Rough figures, taken from calculations and perturbed at random

## rutile TiO2, vacancy-assisted Sr on Ti sites (with V_Ti) in the -6 charge state
approximate HSE06 results
remark: The guest and the vacancy have formal charges of one sign, so they may repel, and be kept together only by the definition
migration barrier (in all three dimensions): 1.91 eV